Task: estimate the ML-r2SCAN+rVV10 with HSE06 band edges result for cubic ZnTe(100) with a NaCl-type TbAs(100) overlayer (remark: this method failed a lab check; 4f levels left out).
Answer: electron barrier 1.65 eV

Q: What does ML-HSE06 give for (SiO$_2$)$_{0.737}$(MgO)$_{0.211}$(Y$_2$O$_3$)$_{0.053}$ glass (remark: a learned potential made the glass)?
A: The predicted gap with tail states is 5.71 eV.

Q: What does ML-r2SCAN and r2SCAN+rVV10 give for Mg40Te3Se21S16 (space group P3m1)?
A: The electronic permittivity is 4.34.

Task: estimate the ML-r2SCAN result for PtSn on an AlGaAs$_2$(001) substrate.
Answer: interface energy 0.83 J/m²